# Neural-network predictions for possibly hypothetical materials (not first-principles results)

ML-r²SCAN+rVV10 run on Ga₂CuYTe₄ (#82), T = 300 K finished: κ_lat without phonon-isotope scattering = 1.21 W/(m K)
ML-r²SCAN+rVV10 run on ScGa5SiS11 (P1) finished: isotopically pure average lattice thermal conductivity at 300 K (r2SCAN, BTE) = 4.0 W/(m K)